Estimates, from a fitted model

Columns: ML-estimated lattice constant a [Å]; ML-estimated heat of formation [eV per atom]; ML-estimated total thermal conductivity [W/m·K]; ML-estimated melting point [K]
I4/mmm Hg0.98Cd0.02Cl 5.046 -0.70 0.55 516
I4/mmm BaFe2As0.95P1.05 3.933 -0.76 3.02 1622
Li2SiF6 (lithium fluorosilicate) (P-3m1) 5.522 -3.43 4.10 734
Fm-3m Ce0.86Sm0.14O1.9 5.817 -3.80 7.0 2691
Pm-3m Sc3SnSi 5.334 -0.87 12.3 2073
P-3m1 K3O8RbS2 5.680 -2.12 1.20 1095
P4/mmm SrEuFeCuO5 3.728 -2.34 4.22 1668
F-43m LuGePd4 7.29 -0.77 14.4 1637
P6_3/mmc Rb3Pb2F9 6.65 -2.53 1.00 845
P63/mmc La2Ga2I 4.509 -1.08 8.4 1549
I-4 Fe1.17Ni1.83P 10.31 -0.45 4.30 1286
R-3m LiGe5 9.12 -0.07 15.2 758
I41/a NdAsS4 8.35 -1.07 1.66 1167
P-62m Ce0.5Y0.5MgPt 7.80 -0.90 10.9 1497
F-43m Eu4AgIr 10.92 -0.33 1.14 1006
Pm-3m ZrCRh3 3.912 -0.58 5.6 1872
I4/mmm NbCrCl6 6.89 -1.44 1.24 794
R3m CdGa4As4Se 4.061 -0.46 5.8 1366
Fd-3m KCr1.8Si0.2Se4 12.49 -0.87 1.31 1222
P6_3/mmc RbPt2 7.24 -0.18 21.8 1491
P63/mmc Ag0.99Sb0.01 4.528 -0.01 293 1194
Fd-3m In2Sn2O7 10.64 -1.91 4.07 1880
Fm-3m AuCuTaFPt 5.506 -0.81 4.58 1324
R-3m K3Sb2Al3 5.353 -0.36 2.74 1033